Learned estimates of DFT results for known or invented materials (not first-principles results).

1. KInTi₂O₆ (#148): ML-DFT (r2SCAN) (remark: without LO-TO splitting) highest Γ-point phonon frequency 707 cm⁻¹
2. Re₂CdSrO₆ (#146): ML-hybrid DFT (HSE06) formation energy -1.67 eV atom⁻¹
3. LaSc2Zn2Al (P4/mmm), Sc migration by the interstitial mechanism, path: the easiest: ML-r2SCAN on a learned potential's paths migration energy 0.44 eV
4. Ti2CAs (R3m), (11-20) surface: ML-DFT (r2SCAN) surface energy σ 1.77 J m-2